Crystal & Symmetry & Method & Optical dielectric constant (real part, 633 nm) \\
\hline
Cu$_2$Hf$_2$RhSiV & Pca2$_1$ & ML-DFT-r2SCAN & 3.6 \\
HfCu7Ga5 & Imm2 & ML-DFT-r2SCAN & -5.5 \\